Estimates, from a fitted model

Columns: ML-estimated thermal conductivity λ [W m⁻¹ K⁻¹]; ML-estimated bulk modulus [gigapascals]
SrBiPt: 10.8, 67
MnGe₂: 10.6, 90
Na₂In₃AgSe₆: 0.72, 34
Sr₂TbSbO₆: 2.60, 140
Mn₆Cu₁₆As₇: 7.4, 90
RbZnBi: 1.87, 25
CsSe₂ [I4/mcm, no. 140]: 0.56, 12
BeGeSe₂: 8.5, 34